crystal, space group, system, theory, remark, ε(1+/0) − E_v [eV]
Ga4SbAs3, P-43m, Sb on Ga's site, ML-HSE06, further charges may be stable, 0.73